Estimates for ideal, clean interfaces

## Ti (0001)/TiO2-ended BaTiO₃ (001) interface
estimated r2SCAN+rVV10 results
remark: this method failed a lab check: a work of adhesion's change between two substrates
reversible work per unit area to separate the interface into two free surfaces: 3.52 J/m2

## cubic NbC (100)/orthorhombic SrRuO₃ (010)
estimated r2SCAN+rVV10 results
work per unit area to separate the interface into two free surfaces: 2.08 J/m2